Learned estimates of DFT results for known or invented materials (not simulated directly)

amorphous tin indium oxide (Sn₀.₆₆In₀.₃₄O₁.₈₃) by ML-r2SCAN+rVV10 (remark: a learned potential made the glass) → Young modulus 122 GPa
a-Si-Ba-Y-O-N (cation ratio Si:Ba:Y = 81:11:8, N/(N+O) = 0.15) by ML-r2SCAN+rVV10 (remark: a learned potential made the glass) → Young modulus 79 GPa
a-LaAlTiOx (La:Al:Ti = 82:9:9) by ML-r2SCAN+rVV10 (remark: a learned potential made the glass) → Young modulus 83 GPa
a-Ge-Bi-Al-O-N (cation ratio Ge:Bi:Al = 72:17:11, N/(N+O) = 0.25) by ML-r2SCAN+rVV10 (remark: a learned potential made the glass) → Young modulus 76 GPa
amorphous In67Si33 oxide by ML-r2SCAN+rVV10 (remark: a learned potential made the glass) → Young modulus 93 GPa
amorphous Zn42In32Al26 oxide by ML-r2SCAN+rVV10 (remark: a learned potential made the glass) → Young modulus 105 GPa
amorphous Mo81Co19 by ML-r2SCAN meta-GGA (remark: a learned potential made the glass; the modulus is about 15% above a fully relaxed glass's) → Young modulus 167 GPa
a-Ge–As–Se (33 at.% Ge, 10 at.% As and 57 at.% Se) by ML-r2SCAN+rVV10 (remark: a learned potential made the glass) → Young modulus 20.8 GPa
a-Si-Mg-O-N (cation ratio Si:Mg = 78:22, N/(N+O) = 0.28) by ML-r2SCAN+rVV10 (remark: a learned potential made the glass) → Young modulus 119 GPa
a-Co–B–H (80 at.% Co, 11 at.% B and 9 at.% H, 2.801 g/cc) by ML-r2SCAN+rVV10 (remark: a learned potential made the glass) → Young modulus 265 GPa
amorphous Hf37Bi26Nb21Al16 oxynitride with 74% N by ML-r2SCAN+rVV10 (remark: a learned potential made the glass) → Young modulus 117 GPa
a-SiAlYOx (Si:Al:Y = 77:17:6) by ML-r2SCAN+rVV10 (remark: a learned potential made the glass) → Young modulus 73 GPa
amorphous Ta87Sr13 oxide by ML-r2SCAN+rVV10 (remark: a learned potential made the glass) → Young modulus 85 GPa
amorphous Se38Ti37H15Ni10 at 1.994 g/cm³ by ML-r2SCAN+rVV10 (remark: a learned potential made the glass) → Young modulus 73 GPa
a-Ge–Te–Se (23 at.% Ge, 62 at.% Te and 15 at.% Se) by ML-r2SCAN+rVV10 (remark: a learned potential made the glass) → Young modulus 18.6 GPa
a-SiYSrOx (Si:Y:Sr = 56:32:12) by ML-r2SCAN+rVV10 (remark: a learned potential made the glass) → Young modulus 81 GPa
a-B-O-N (N/(N+O) = 0.76) by ML-r2SCAN+rVV10 (remark: a learned potential made the glass) → Young modulus 137 GPa
a-Si:H (8 at.% H, 2.404 g/cc) by ML-r2SCAN+rVV10 (remark: a learned potential made the glass) → Young modulus 116 GPa
a-Ti–Si–C–H (22 at.% Ti, 38 at.% Si, 21 at.% C and 19 at.% H, 2.278 g/cc) by ML-r2SCAN+rVV10 (remark: a learned potential made the glass) → Young modulus 141 GPa
a-Zn-In-O (cation ratio Zn:In = 86:14) by ML-r2SCAN+rVV10 (remark: a learned potential made the glass) → Young modulus 92 GPa
a-HfMgSiAlOx (Hf:Mg:Si:Al = 74:12:10:4) by ML-r2SCAN+rVV10 (remark: a learned potential made the glass) → Young modulus 140 GPa
Mo–Fe–Ta–B metallic glass (35 at.% Mo, 34 at.% Fe, 5 at.% Ta and 26 at.% B) by ML-r2SCAN meta-GGA (remark: a learned potential made the glass; the modulus is about 15% above a fully relaxed glass's) → Young modulus 203 GPa
amorphous Ta59Nb22Y19 oxide by ML-r2SCAN+rVV10 (remark: a learned potential made the glass) → Young modulus 89 GPa
amorphous Ti57Ba43 oxide by ML-r2SCAN+rVV10 (remark: a learned potential made the glass) → Young modulus 64 GPa